Surrogate-model predictions

formula	functional	remark	work of separation per unit area [J m⁻²]
C2/m Pt3Si(110) on P63/mmc Na3Sb(10-10)	ML-predicted r²SCAN+rVV10	this method failed a lab check: work of separation	1.36
P6₃/mmc PtSn (101̄1) on a P6₃/mmc Lu (0001) substrate	ML-predicted r²SCAN+rVV10	-	3.83